Ga2ThBr6 [Pnnm]; ML-r²SCAN+rVV10; energy difference between the first and second conduction bands: 0.00 eV
tetragonal SrSnF4 [P4/nmm]; ML-r²SCAN+rVV10; energy difference between the first and second conduction bands: 0.12 eV
monoclinic Cs2Rb3KF6 [C2/m]; ML-DFT-r2SCAN; energy difference between the first and second conduction bands: 1.17 eV
Sc6Ga5S12O3 [P63/mmc]; ML-r²SCAN+rVV10; energy difference between the first and second conduction bands: 0.00 eV
orthorhombic Y7ScAg8Te8SeS7 [I212121]; ML-r²SCAN+rVV10; energy difference between the first and second conduction bands: 0.15 eV
triclinic Sr2V4Sn6RhO21 [P1]; ML-DFT-r2SCAN; energy difference between the first and second conduction bands: 0.21 eV
monoclinic Ca2CdO2Br2 [C2/m]; ML-DFT-r2SCAN; energy difference between the first and second conduction bands: 1.83 eV
orthorhombic NaGaCr2O8 [Cmcm]; ML-DFT-r2SCAN; energy difference between the first and second conduction bands: 0.07 eV
monoclinic Mg2CdO2Cl2 [C2/m]; ML-DFT-r2SCAN; energy difference between the first and second conduction bands: 2.85 eV
triclinic N16Ge14O4 [P-1]; ML-r²SCAN+rVV10; energy difference between the first and second conduction bands: 1.24 eV
monoclinic Cs2BaPbBr6 [P21/c]; ML-r²SCAN+rVV10; energy difference between the first and second conduction bands: 0.04 eV
triclinic Si14H18Br2N2 [P1]; ML-r²SCAN+rVV10; energy difference between the first and second conduction bands: 0.25 eV
orthorhombic Ba2CaCrN4 [Pmmn]; ML-DFT-r2SCAN; energy difference between the first and second conduction bands: 0.25 eV
rhombohedral YHICl [R3m]; ML-r²SCAN+rVV10; energy difference between the first and second conduction bands: 0.27 eV
monoclinic PF5 [Cc]; ML-r²SCAN+rVV10; energy difference between the first and second conduction bands: 1.68 eV
triclinic Y12Sn4SiS28 [P1]; ML-r²SCAN+rVV10; energy difference between the first and second conduction bands: 0.13 eV
orthorhombic RbKLi2O2 [Pcca]; ML-r²SCAN+rVV10; energy difference between the first and second conduction bands: 1.08 eV
rhombohedral Ag8SF6 [R-3]; ML-DFT-r2SCAN; energy difference between the first and second conduction bands: 3.01 eV
monoclinic BaAs2O6 [C2/c]; ML-DFT-r2SCAN; energy difference between the first and second conduction bands: 1.33 eV
cubic Rb2MgCdF6 [Fm-3m]; ML-DFT-r2SCAN; energy difference between the first and second conduction bands: 3.87 eV
C18H14P4O6Zn [Fddd]; ML-r²SCAN+rVV10; energy difference between the first and second conduction bands: 0.01 eV
PrCuSe2 [P21/c]; ML-DFT-r2SCAN; energy difference between the first and second conduction bands: 0.42 eV
monoclinic C12H12AlCl2N [P21]; ML-r²SCAN+rVV10; energy difference between the first and second conduction bands: 0.00 eV
monoclinic Li2Al3Cd2In3As8 [C2/c]; ML-r²SCAN+rVV10; energy difference between the first and second conduction bands: 0.37 eV
Ag2GeBr4 [Fdd2]; ML-r²SCAN+rVV10; energy difference between the first and second conduction bands: 0.16 eV
triclinic AsO3Br [P-1]; ML-r²SCAN+rVV10; energy difference between the first and second conduction bands: 0.66 eV
orthorhombic KLa2HO3 [Immm]; ML-DFT-r2SCAN; energy difference between the first and second conduction bands: 0.61 eV
orthorhombic Rb2SiC3N3 [P2221]; ML-DFT-r2SCAN; energy difference between the first and second conduction bands: 0.02 eV
monoclinic C11H15N5O3Mo [P21]; ML-r²SCAN+rVV10; energy difference between the first and second conduction bands: 0.00 eV
cubic Tl7AsS6 [P213]; ML-DFT-r2SCAN; energy difference between the first and second conduction bands: 0.04 eV
Ag2CuFCl2 [Cmc21]; ML-r²SCAN+rVV10; energy difference between the first and second conduction bands: 2.03 eV
orthorhombic Fr2BeS2 [Ibam]; ML-r²SCAN+rVV10; energy difference between the first and second conduction bands: 0.68 eV